Machine-learning estimates, not calculations

Compound & Space group & System & Functional & Remark & Result \\
\hline
ZnSe & - & substitutional Si on the Se sublattice diffusing with a Se vacancy with charge +2, zinc-blende & ML-estimated r2SCAN & - & migration enthalpy 1.54 eV \\
litharge-type SnO & - & single F atom replacing O adjacent to Mg at a site normally held by Sn & estimated HSE06 & - & association energy for F_O(+1) + Mg_Sn(0) → F_O–Mg_Sn(+1) 0.22 eV \\
bixbyite In2O3 & - & nearest-neighbor pair of O substituting for In and a Ca_In substitution & ML-predicted HSE06 & shallow levels aren't counted & +2/+1 ionization level above the VBM 0.36 eV \\
monoclinic HfO2 & - & boron at a hafnium site paired with a P_O substitution & ML-estimated HSE06 & - & binding energy of the complex formed via B_Hf(-1) + P_O(-1) → B_Hf–P_O(-2) 1.52 eV \\
zinc-blende CdTe & F-43m & single Ga atom replacing Cd next to Al occupying one Cd site & ML-HSE06 & - & complex binding energy for total charge +2 -0.2 eV \\
fluorite CaF2 & - & S_F-Se_F complex & ML-HSE06 & - & binding energy (positive if they attract) (S_F(+2) + Se_F(+1) → S_F–Se_F(+3)) 2.39 eV \\
In0.5Ga0.5As, with In and Ga in alternate (001) planes (the real alloy is mostly random) & - & Zn substituting for Ga beside Mo substituting for Ga & surrogate HSE06 & - & energy released by the reaction Mo_Ga(+1) + Zn_Ga(-1) → Mo_Ga–Zn_Ga(0) 0.26 eV \\
HfZrO4 & Pc & nearest-neighbor pair of a V_O vacancy and substitutional Al on the Hf sublattice, an ordered alloy & ML-predicted HSE06 & - & binding energy for E_F pinned at the host's own trapped hole's level 0.69 eV \\
LaAlO3 & R-3c & N migration by the interstitial mechanism, rhombohedral, charge +3 & ML-r2SCAN & - & long-range migration barrier 0.92 eV \\
alpha-quartz SiO2 & P3221 & Ge on Si's site next to Zn on Si's site & ML-HSE06 & shallow levels aren't counted & thermodynamic 0/-1 level above the valence band 1.86 eV \\
BeO & - & C_int carrying total charge +4, wurtzite & ML-r2SCAN & - & energy barrier for diffusion (excluding formation) 2.6 eV \\
rutile SnO2 & - & complex of an interstitial N atom and the Be_i defect at nearest-neighbour separation & ML-HSE06 & shallow levels aren't counted & +3/+1 thermodynamic level (from VBM) 0.96 eV \\
α-Al2O3 & - & single Li interstitial and Cl at a site normally held by O side by side & ML-HSE06 & - & E_B (neutral) 2.13 eV \\
ZrSiO4 & I41/amd & nearest-neighbor pair of a vacancy on the zirconium site and boron in place of one zirconium atom & ML-predicted HSE06 & shallow levels aren't counted & ε(-1/-3) − E_V 1.85 eV \\
monoclinic ZrO2 & P21/c & Mg at a Zr site paired with W on the Zr site & ML-HSE06 & shallow levels aren't counted & ε(-2/-3) referenced to the valence band edge 5.16 eV \\
zinc-blende BAs & - & La on B's site next to a vacancy of B & ML-estimated HSE06 & - & binding energy with the Fermi level at the valence band's top 1.31 eV \\
wurtzite AlN & P63mc & Ge_Al substitutional defect and Mn substituting for Al side by side & estimated HSE06 & shallow levels aren't counted & 0/-2 charge-state transition energy above the VBM 5.15 eV \\
molybdenite (MoS2) & P63/mmc & defect pair of the vanadium interstitial and a substitutional Ti impurity at the Mo site & ML-HSE06 & - & E_b for neutral defects (positive if bound) 3.29 eV \\
4H-SiC & - & one Si atom in an interstitial position next to substitutional Ta on the C site & ML-predicted HSE06 & - & binding energy of the -1 complex 2.18 eV \\
rutile GeO2 & - & Ga at a site normally held by Ge paired with an interstitial Ni atom at nearest-neighbour distance & ML-estimated HSE06 & - & complex binding energy with E_F at the conduction band's bottom 0.24 eV \\
β-Ga2O3 & - & nearest-neighbor pair of an O interstitial and W in place of one Ga atom & surrogate HSE06 & - & energy released by the reaction W_Ga(+1) + O_i(0) → W_Ga–O_i(+1) 1.45 eV \\
orthorhombic Si2N2O & - & Re_Si-Si_O pair & ML-estimated HSE06 & shallow levels aren't counted & -2/-3 ionization level above the VBM 6 eV \\
scandia (Sc$_{2}$O$_{3}$) & Ia$\bar{3}$, No. 206 & vanadium hopping between interstitial positions, bixbyite, 3+ charge state & ML-r2SCAN meta-GGA & - & migration barrier 2.09 eV \\
Y3Al5O12 & Ia-3d & Mo migration by the interstitial mechanism, garnet, charge +2 & ML-HSE06 & - & kinetic barrier to long-range diffusion 1.23 eV \\
bulk 2H-WS2 & - & Br_S-Zn_W complex & ML-predicted HSE06 & - & binding energy evaluated at the valence band's top 0.7 eV \\
WSe2 & - & +1 state of diffusing Ti interstitials, bulk 2H & surrogate r2SCAN & - & hopping barrier for long-range diffusion 1.63 eV \\
hexagonal BN & - & C replacing a B atom next to a Sn_B substitution & ML-predicted HSE06 & - & neutral binding energy 2.01 eV \\
diamond & - & substitutional Mg on the C sublattice next to a F_i interstitial & ML-predicted HSE06 & - & binding energy of the neutral pair 4.57 eV \\
wurtzite GaN & - & Si on Ga's site next to interstitial Mn & ML-estimated HSE06 & - & defect-pair binding energy for Si_Ga(+1) + Mn_i(+3) → Si_Ga–Mn_i(+4) -1.54 eV \\
germanium & - & extra F atom between lattice sites paired with Mg at a site normally held by Ge at nearest-neighbour distance & surrogate HSE06 & - & binding energy, neutral complex from neutral partners 1.55 eV \\
TiC & Fm-3m & Ge migration by the vacancy mechanism, rock-salt, on Ti's site, paired with a vacancy of Ti & ML-r2SCAN & - & hopping barrier for long-range diffusion 5.02 eV \\
cubic InP & F-43m & 1NN complex of interstitial K with one In atom in an interstitial position & estimated HSE06 & - & stabilization energy of the pair in In_i(+1) + K_i(+1) → In_i–K_i(+2) -0.12 eV \\